# Machine-learning estimates (not calculations)

## Ba2Nd2Si2Ge8O25 (space group P-6c2), (0001)-oriented surface
ML-r²SCAN results
E_surf: 1.3 J/m2

## Sc9P5SeS3 (space group Pnma), (101)-oriented surface
ML-r²SCAN results
E_surf: 0.9 J/m2